Estimates from a network trained on simulations for known or invented materials (not calculations)

[ML-HSE06] orthorhombic As2S3 (arsenic trisulfide) (Pnma, orthorhombic): predicted smallest direct gap = 1.89 eV
[ML-r2SCAN+rVV10] C10F8N2O5 (Ima2): predicted smallest direct gap = 2.52 eV
[ML-HSE06] orthorhombic MoO2F2 (molybdenum difluoride dioxide) (Pmc2_1, orthorhombic): predicted smallest direct gap = 4.55 eV
[ML-HSE06] monoclinic MnSb2Se4 (C2/m, monoclinic): predicted smallest direct gap = 1.44 eV
[ML-r²SCAN] SnP6RuO18 (P312): predicted smallest direct gap = 1.25 eV
[ML-r2SCAN+rVV10] monoclinic CuRb2Cl3 (C2/c, monoclinic): predicted smallest direct gap = 2.78 eV
[ML-HSE06] triclinic Ge14H15BrN4O (P-1, triclinic): predicted smallest direct gap = 2.60 eV
[ML-r2SCAN+rVV10] triclinic RbSiSe3 (P-1, triclinic): predicted smallest direct gap = 1.99 eV
[ML-HSE06] trigonal LiNa2Sb3O9 (P-3, trigonal): predicted smallest direct gap = 4.21 eV
[ML-r2SCAN+rVV10] tetragonal TaYS4 (P4_2/m, tetragonal): predicted smallest direct gap = 1.74 eV
[ML-r2SCAN+rVV10] trigonal Ac2KSbTe2 (P-3m1, trigonal): predicted smallest direct gap = 1.46 eV
[ML-r²SCAN] orthorhombic GeAs2 (germanium diarsenide) (Pbam, orthorhombic): predicted smallest direct gap = 1.06 eV
[ML-r2SCAN+rVV10] triclinic C14Na6Ag2N2NiO10 (P-1, triclinic): predicted smallest direct gap = 1.82 eV
[ML-vdW-DF-cx] MgSiAs2 (I-42d): predicted smallest direct gap = 1.12 eV
[ML-r2SCAN+rVV10] Rb3Lu2Cl9 (P-3m1): predicted smallest direct gap = 5.38 eV
[ML-r2SCAN+rVV10] monoclinic GaCd4AsTe4 (P2_1, monoclinic): predicted smallest direct gap = 0.88 eV
[ML-HSE06] monoclinic CoSb2Br6F6 (Cc, monoclinic): predicted smallest direct gap = 2.59 eV
[ML-HSE06] KBi5Se8 (C2/m): predicted smallest direct gap = 1.35 eV
[ML-HSE06] H5C5NO4 (C2): predicted smallest direct gap = 4.09 eV
[ML-HSE06] orthorhombic Mg2Sb2S5 (Ima2, orthorhombic): predicted smallest direct gap = 1.48 eV
[ML-r²SCAN] orthorhombic ZrSi3Ni2C11 (Cmc2_1, orthorhombic): predicted smallest direct gap = 0.59 eV
[ML-HSE06] rhombohedral Pb4ZnO8 (R-3m, rhombohedral): predicted smallest direct gap = 1.48 eV
[ML-HSE06+D3] LiSbSe3 (P21/c): predicted smallest direct gap = 1.84 eV
[ML-r2SCAN+rVV10] CuBN2 (Pna21): predicted smallest direct gap = 0.77 eV
[ML-r2SCAN+rVV10] trigonal Ag6I5Cl (P3m1, trigonal): predicted smallest direct gap = 1.59 eV
[ML-r2SCAN+rVV10] triclinic Ge16H17BrN2O4 (P-1, triclinic): predicted smallest direct gap = 2.30 eV
[ML-r²SCAN] tetragonal AlLiBPN4 (I-4, tetragonal): predicted smallest direct gap = 4.57 eV
[ML-r2SCAN+U] monoclinic CuK2Ge4O10 (P2_1/m, monoclinic): predicted smallest direct gap = 2.56 eV
[ML-HSE06] cubic K3Sb9Al4As10 (Pm-3, cubic): predicted smallest direct gap = 1.17 eV
[ML-r2SCAN+rVV10] triclinic C20H32Ag2Y6O6P2 (P-1, triclinic): predicted smallest direct gap = 3.11 eV
[ML-HSE06] Cs6Si3WSe11 (Pc): predicted smallest direct gap = 1.75 eV
[ML-r2SCAN+rVV10] monoclinic Cs2OsCl6 (caesium hexachloroosmate) (P2_1/c, monoclinic): predicted smallest direct gap = 0.45 eV